About these data: all values are estimated by a machine-learned model of the named method and are neither calculated nor measured. Some random noise has been added.

ML-estimated r2SCAN interface segregation energy (lowest-energy interface site minus semiconductor bulk site) for one Al atom in place of a host Si atom at the amorphous HfSiO4/Si(001) interface (remark: an idealized interface; a learned potential made the glass): about -0.54 eV.
The ML-estimated r2SCAN minimum segregation energy (interface minus semiconductor interior, at the most favourable site) for substitutional C at the junction of amorphous Si0.6Ca0.4O1.16N0.29 and SiGe(001) (remark: an idealized interface; a learned potential made the glass) is about -0.8 eV.
In ML-estimated r2SCAN, the minimum segregation energy (interface minus semiconductor interior, at the most favourable site) associated with an interface between Ga and Ge(001) containing B occupying one Ge site (remark: an idealized interface) is -0.5 eV.
Our ML-estimated r2SCAN estimate of the segregation energy (minimum dopant energy over interface sites minus its energy within the semiconductor) for Nb at an interstitial site at the plane of contact between Ca5Si3 (relaxed from COD 1525743) and Ge(111) (remark: an idealized interface) is about -1.0 eV.
